* In3AgSr6 [P2_1/m]: ML-r2SCAN Drude plasma energy ħΩ_p 1.52 eV
* Ti2Mo9Tc [P-3m1]: ML-r2SCAN Drude plasma energy ħΩ_p 5.43 eV
* Fe3Al6Mg12Ca2 [Cm]: ML-r2SCAN Drude plasma energy ħΩ_p 2.48 eV
* SnZnCuHf [Pmmm]: ML-r2SCAN Drude plasma energy ħΩ_p 5.11 eV
* PdNi14Cr [P4/mmm]: ML-r2SCAN Drude plasma energy ħΩ_p 4.50 eV
* V3CrIr6 [P21/m]: ML-r2SCAN Drude plasma energy ħΩ_p 2.66 eV
* Ga5Pd6Ca [Cmmm]: ML-r2SCAN Drude plasma energy ħΩ_p 5.66 eV
* Sr2Si3Ni12Ag19 [I-42m]: ML-r2SCAN Drude plasma energy ħΩ_p 2.97 eV